# Surrogate-model predictions (not calculations)

compound; space group; theory; remark; result
NiAl(110)–InSe monolayer interface; -; ML-r2SCAN+rVV10 with HSE06 band edges; this method failed a lab check; electron barrier height 0.5 eV
triclinic YIn2O3F3; P-1, triclinic; ML-r2SCAN; -; G 51 GPa
orthorhombic NiFeF4; Pnc2, orthorhombic; ML-r2SCAN+U and HSE06; -; electronic part of the relative permittivity (ε_el) 2.4
amorphous Hf0.78Ta0.22O2.11; -; ML-r2SCAN; a learned potential made the glass; static relative permittivity 19